Learned estimates of DFT results (not simulated directly).

Task: estimate the ML-r2SCAN result for orthorhombic MoPaSc2O8 [Cmmm] (at 300 K).
Answer: lattice thermal conductivity κ_pure of isotopically pure material 9.5 W/m-K

Task: estimate the ML-r2SCAN result for CsNa2BS3 [P-1] (at 300 K).
Answer: lattice thermal conductivity κ_pure of isotopically pure material 0.60 W/m-K

Q: What does ML-r²SCAN+rVV10 give for tetragonal GaNaBTe2Se2 [I-42d] (at 300 K)?
A: The lattice thermal conductivity κ_pure of isotopically pure material is 0.70 W/m-K.

Task: estimate the ML-r2SCAN result for Mg3Al2Si3O12 [Amm2] (at 300 K).
Answer: lattice thermal conductivity κ_pure of isotopically pure material 3.05 W/m-K